Surrogate-model predictions

{"compound": "cubic Ra (110)/tetragonal Pd₄S (100) stack", "method": "ML-estimated r²SCAN+rVV10", "interfacial work of separation [J/m2]": 2.5}
{"compound": "cubic Pd (111)/monoclinic Ca₃WO₆ (101̄) stack", "method": "ML-estimated r²SCAN+rVV10", "remark": "this method failed a lab check: work of separation", "interfacial work of separation [J/m2]": 1.4}
{"compound": "P4/nmm TmOI(001) on P-4m2 Ga2AsP(001) [zincblende (100)]", "method": "ML-estimated r²SCAN+rVV10", "interfacial work of separation [J/m2]": 0.4}
{"compound": "rhombohedral Ni₃S₂ (101̄1)/monoclinic ZnAs₂ (100) stack", "method": "ML-estimated r²SCAN+rVV10", "remark": "this method failed a lab check: work of separation", "interfacial work of separation [J/m2]": 1}
{"compound": "I-42d MgSiAs2(101) on Fm-3m CsF(110)", "method": "ML-estimated r²SCAN+rVV10", "interfacial work of separation [J/m2]": 0.9}
{"compound": "P6/mmm TaB2(10-11) on P6/mmm TiB2(10-11)", "method": "ML-estimated r²SCAN+rVV10", "interfacial work of separation [J/m2]": 5.5}
{"compound": "hexagonal BaAgP (101̄2)/orthorhombic Ag₂SiO₃ (011) stack", "method": "ML-estimated r²SCAN+rVV10", "interfacial work of separation [J/m2]": 2.1}
{"compound": "P4/mbm Hf3Ge2(110) on Pm-3m YZn(110)", "method": "ML-estimated r²SCAN+rVV10", "interfacial work of separation [J/m2]": 3.4}
{"compound": "cubic Nb₃Sn (100)/cubic YRh₂ (100) stack", "method": "ML-estimated r²SCAN+rVV10", "interfacial work of separation [J/m2]": 4.6}
{"compound": "orthorhombic VB (001)/hexagonal YGa₂ (112̄0) stack", "method": "ML-estimated r²SCAN+rVV10", "interfacial work of separation [J/m2]": 3}
{"compound": "R-3c Al2O3(0001) on R-3m RbLuS2(0001)", "method": "ML-estimated r²SCAN+rVV10", "interfacial work of separation [J/m2]": 0.5}
{"compound": "cubic CuCl (100)/cubic La₂Sn₂O₇ (100) stack", "method": "ML-estimated r²SCAN+rVV10", "interfacial work of separation [J/m2]": 1.8}
{"compound": "tetragonal Ti₅Te₄ (100)/cubic Cu (100) stack", "method": "ML-estimated r²SCAN+rVV10", "interfacial work of separation [J/m2]": 1}
{"compound": "Fm-3m K2Te(111) on C2/m NiPS3(001)", "method": "ML-estimated r²SCAN+rVV10", "interfacial work of separation [J/m2]": 0.3}
{"compound": "tetragonal CuAlTe₂ (001)/tetragonal TmOI (001) stack", "method": "ML-estimated r²SCAN+rVV10", "interfacial work of separation [J/m2]": 0.1}
{"compound": "orthorhombic Sr₃SiO (001)/orthorhombic Sr₂SnS₄ (100) stack", "method": "ML-estimated r²SCAN+rVV10", "interfacial work of separation [J/m2]": 1.4}
{"compound": "orthorhombic YGe₃ (021)/cubic CaF₂ (110) stack", "method": "ML-estimated r²SCAN+rVV10", "remark": "this method failed a lab check: work of separation", "interfacial work of separation [J/m2]": 0.4}
{"compound": "cubic Au (100)/cubic RhSi (100) stack", "method": "ML-estimated r²SCAN+rVV10", "interfacial work of separation [J/m2]": 2.5}
{"compound": "cubic Fe (111)/monoclinic As₂Te₃ (100) stack", "method": "ML-estimated r²SCAN+rVV10", "remark": "this method failed a lab check: work of separation", "interfacial work of separation [J/m2]": 2.7}
{"compound": "cubic SrMg (110)/cubic FeNi₃ (110) stack", "method": "ML-estimated r²SCAN+rVV10", "interfacial work of separation [J/m2]": 2.7}
{"compound": "cubic YNiBi (110)/orthorhombic RuSb₂ (110) stack", "method": "ML-estimated r²SCAN+rVV10", "interfacial work of separation [J/m2]": 1.7}
{"compound": "cubic LaMg (100)/orthorhombic TiGe₂ (111) stack", "method": "ML-estimated r²SCAN+rVV10", "interfacial work of separation [J/m2]": 2.8}
{"compound": "cubic TaN (100)/orthorhombic Sr₂Si (100) stack", "method": "ML-estimated r²SCAN+rVV10", "remark": "this method failed a lab check: work of separation", "interfacial work of separation [J/m2]": 0.8}
{"compound": "cubic ZnGa₂O₄ (100)/tetragonal BaHCl (001) stack", "method": "ML-estimated r²SCAN+rVV10", "interfacial work of separation [J/m2]": 1}
{"compound": "P4/mmm MnPt(001) on I-4 ZnAl2Se4(100)", "method": "ML-estimated r²SCAN+rVV10", "remark": "this method failed a lab check: work of separation", "interfacial work of separation [J/m2]": 1.5}
{"compound": "Fm-3m Li2Se(110) on P3221 SiO2(10-11)", "method": "ML-estimated r²SCAN+rVV10", "interfacial work of separation [J/m2]": 1.6}
{"compound": "Cmcm ZrTe5(010) on P63/mmc Ti2AlC(0001)", "method": "ML-estimated r²SCAN+rVV10", "interfacial work of separation [J/m2]": 2.4}
{"compound": "Pcca BiGaO3(010) on F-43m AlP(110)", "method": "ML-estimated r²SCAN+rVV10", "interfacial work of separation [J/m2]": 0.7}
{"compound": "cubic ZnSe₂ (100)/tetragonal NiF₂ (110) stack", "method": "ML-estimated r²SCAN+rVV10", "interfacial work of separation [J/m2]": 0.5}
{"compound": "orthorhombic Ir₃Si₄ (100)/hexagonal Tm (0001) stack", "method": "ML-estimated r²SCAN+rVV10", "interfacial work of separation [J/m2]": 3.9}
{"compound": "hexagonal Hf₂S (0001)/cubic ZnTe (111)A stack", "method": "ML-estimated r²SCAN+rVV10", "remark": "this method failed a lab check: work of separation", "interfacial work of separation [J/m2]": 2}
{"compound": "hexagonal Ti (0001)/tetragonal WB (112) stack", "method": "ML-estimated r²SCAN+rVV10", "interfacial work of separation [J/m2]": 5.2}